Machine-learning estimates, not calculations

estimated HSE06 gives Li in an interstitial position next to Li in an interstitial position in low quartz (silica) (remark: shallow levels aren't counted) a transition level above valence band (+2/0) of 4.97 eV.

ML-HSE06 predicts that a S dopant on an O site next to a Na dopant on a Hf site in o-hafnium oxide (Pca2₁, no. 29) (remark: shallow levels aren't counted) has a transition level above valence band (+5/+3) of 1.16 eV.

ML-predicted HSE06 gives a vacant O site next to a Cu dopant on an Al site in α-alumina (remark: shallow levels aren't counted) a transition level above valence band (0/-1) of 4.57 eV.